Estimated by a model fitted to DFT

4H-SiC, Mg in place of one Si atom paired with Te replacing a Si atom / estimated HSE06 / binding energy of the pair in charge state -1: 1.12 eV
anatase TiO2, In on Ti's site next to La on Ti's site / ML-HSE06 / binding energy for E_F pinned at the conduction band's bottom: -0.1 eV
zinc-blende GaAs, S on As's site next to interstitial Cl / ML-HSE06 / association energy for S_As(+1) + Cl_i(+1) → S_As–Cl_i(+2): 0 eV
bixbyite In2O3 (Ia-3), substitutional Hf on the In sublattice beside Ag in place of one In atom / ML-predicted HSE06 / fixed-charge binding energy (q = 0): 0.63 eV
α-quartz SiO2, substitutional Cu on the Si sublattice paired with a Li_i interstitial / ML-estimated HSE06 / defect-pair binding energy for Cu_Si(0) + Li_i(+1) → Cu_Si–Li_i(+1): 0.75 eV
Si, Fe in an interstitial position neighboring vanadium in an interstitial position / ML-estimated HSE06 / complex binding energy (positive if bound) for (Fe_i-vanadium_i)⁺² from Fe_i⁺¹ + vanadium_i⁺¹: 0.24 eV
diamond, nearest-neighbour configuration of the N-on-C substitution and an extra Cu atom between lattice sites / ML-predicted HSE06 / binding energy for E_F pinned at the conduction band's bottom: 1.88 eV
cubic BAs, Na on B's site next to Si on As's site / ML-HSE06 / neutral binding energy: 0.87 eV
zinc-blende SiGe (F-43m), Co at an interstitial site with F occupying one Si site as its nearest neighbour, an ordered alloy / surrogate HSE06 / equilibrium binding energy at the valence band's top: 0.12 eV
ferroelectric orthorhombic HfO2, Ti_Hf substitutional defect immediately neighbouring Be occupying one Hf site / ML-HSE06 / binding energy (positive if they attract) (Be_Hf(0) + Ti_Hf(0) → Be_Hf–Ti_Hf(0)): 0.55 eV
wurtzite GaN (P63mc), complex of calcium in place of one gallium atom and interstitial chlorine / ML-predicted HSE06 / complex binding energy, Ca_Ga(0) + Cl_i(+1) → Ca_Ga–Cl_i(+1): 0.8 eV
wurtzite AlN (P63mc), substitutional Na on the Al site next to one Sn atom in place of a host Al atom / ML-HSE06 / reaction energy gain for Na_Al(+1) + Sn_Al(+1) → Na_Al–Sn_Al(+2): -0.13 eV
hexagonal La2O3, Zr_La-H_i pair / ML-predicted HSE06 / fixed-charge binding energy for Zr_La(+1) + H_i(-1) → Zr_La–H_i(0): 0.43 eV
α-Al2O3 (R-3c), Nb-on-Al substitution and one Mg atom in place of a host Al atom side by side / ML-HSE06 / binding energy with the Fermi level at the valence band's top: 0.04 eV
HfSiO4 (I41/amd), nearest-neighbour configuration of Si substituting for Hf and substitutional Nb on the Hf site / ML-predicted HSE06 / reaction energy gain for Nb_Hf(-1) + Si_Hf(0) → Nb_Hf–Si_Hf(-1): 0.34 eV
orthorhombic Si2N2O, B on Si's site next to Sn on Si's site / ML-estimated HSE06 / binding energy with the Fermi level at the valence band's top: 0.43 eV